All results below come from a machine-learned surrogate that estimates what the named method would give; none is a calculation or measurement. Some random noise has been added.

Here the minimum segregation energy (interface minus semiconductor interior, at the most favourable site) for Sn on a host lattice site at the ErBi/Si(111) interface (remark: an idealized interface) is given by surrogate r2SCAN as -0.23 eV.
The value we adopt for the surrogate HSE06 defect-pair binding energy (all species neutral, positive for attraction) of substitutional La on the Si site as a nearest neighbour of Mo on the Si sublattice in HfSiO4 (I41/amd) is 2.33 eV.
For SiGe containing the S interstitial and the Ru interstitial as nearest neighbours (remark: all defects neutral), we find the surrogate HSE06 defect-defect binding energy to be 0.6 eV.
Surrogate r2SCAN predicts the relaxed work of separation (cost per unit area of detaching the film, with the impurity on the more favourable face) for Rh(001) deposited over 2.3e14 Cl atoms per square centimetre on δ-MoN-type MoN(10-11) (remark: not checked against measurements) to be 1.23 J/m².
Surrogate HSE06 predicts the neutral complex binding energy for the nearest-neighbour configuration of the Hf_i defect and Pd substituting for Ge in SiGe (F-43m) to be 1.9 eV.
Based on surrogate r2SCAN, the impurity-modified work of separation for Fe(110) on Zr-ended aluminium diboride-type ZrB2(0001) with a sheet density of 1.2e15 Cl atoms per cm² where the two meet (remark: not checked against measurements) is estimated at 0.4 J/m2.
Going by surrogate HSE06, the binding energy (cost of moving the two defects far apart, all species neutral) for a defect pair in Si with Co on the Si sublattice next to a substitutional Mo atom should be 1.5 eV.
Applied to the vacancy-dopant cluster Be4V in Si after capturing interstitial Na (remark: all defects neutral), surrogate HSE06 gives the interstitial trapping energy as 2.8 eV.
Based on surrogate HSE06, the binding energy (separated minus paired, all defects neutral) for an extra N atom on the monolayer paired with an added S atom on top of the layer at nearest-neighbour distance in monolayer WS2 is estimated at about 1.7 eV.
In the case of zinc-blende BAs containing interstitial Na and a single Zr interstitial as nearest neighbours (remark: all defects neutral), the pair binding energy from surrogate HSE06 is 1.5 eV.
